Q: What does ML-r2SCAN give for intermetallic Ag3In3Ga8 [#71]?
A: The bulk modulus B0 is 64 GPa.

Q: What does ML-r2SCAN+rVV10 give for Mg2TeSe [P3m1]?
A: The bulk modulus B0 is 43.5 GPa.